Rough figures, taken from calculations and perturbed at random.

For reference, the approximate r²SCAN energy of partitioning from In0.5Ga0.5As into In0.5Al0.5As for C in place of As at the interface of In0.5Al0.5As on In0.5Ga0.5As(001) (1.44×10¹⁴ per cm²) is -0.11 eV.
For Cu as an interstitial at the interface of AlAs on GaAs(001) (1.56×10¹⁴ per cm²), we find the approximate HSE energy of partitioning from GaAs into AlAs to be about -0.23 eV.
Approximate HSE partition energy in Si0.75Ge0.25 relative to Si for the Na interstitial at the interface between Si0.75Ge0.25 and the Si(110) substrate (1.19 x 10^14 cm^-2) (remark: the alloy is an ordered stand-in): about -0.06 eV.
This section concerns C incorporated on the As sublattice at the In0.5Al0.5As-on-In0.5Ga0.5As(001) interface (1.44 x 10^14 cm^-2), whose energy of partitioning from In0.5Ga0.5As into In0.5Al0.5As in approximate r²SCAN is about -0.2 eV.
Property: partition energy in GaP relative to Si; system: the F interstitial at the interface between GaP and the Si(001) substrate (1.69 x 10^14 cm^-2); approximate r²SCAN value: about 0.12 eV.
Approximate HSE E(solute in Ge) − E(solute in Si0.25Ge0.75) for Mg_Ge or Mg_Si at the Ge/Si0.25Ge0.75(001) heterointerface (1.59 x 10^14 cm^-2) (remark: the alloy is an ordered stand-in): about -0.18 eV.
